Estimated by a model fitted to DFT

Q: What does ML-estimated HSE06 give for P at the O position complexed with Ag at the Sn position (P_{O}–Ag_{Sn}) in rutile SnO2?
A: The complex binding energy for neutral defects (positive if bound) is 5.13 eV.

Task: estimate the estimated HSE06 result for Cu on Be's site next to Zr on Be's site in wurtzite BeO [P63mc].
Answer: complex binding energy for EF at the VBM (positive if bound) -0.79 eV